Estimated by a model fitted to DFT

At the surrogate HSE06 level, the Ti_Hf substitutional defect with Li at a site normally held by Hf as its nearest neighbour in monoclinic HfO2 shows a binding energy (positive if they attract) (Li_Hf(-1) + Ti_Hf(0) → Li_Hf–Ti_Hf(-1)) of 0.42 eV.

According to surrogate HSE06, N at a site normally held by C and one Cr atom in place of a host C atom side by side in 4H-SiC in P63mc has a complex binding energy for total charge +1 of 0.32 eV.

At the ML-predicted r2SCAN level, migration of interstitial Mn in Al2O3 in C2/m (θ-phase, charge +1) shows a migration energy of 0.36 eV.